{"compound": "KIr2Sn2", "space_group": "I4/mmm", "system": "(001) surface", "method": "ML-r2SCAN+rVV10", "surface energy [J/m²]": 0.51}
{"compound": "BaTiO3", "space_group": "Amm2", "system": "(115) surface", "method": "ML-r2SCAN meta-GGA", "surface energy [J/m²]": 1.16}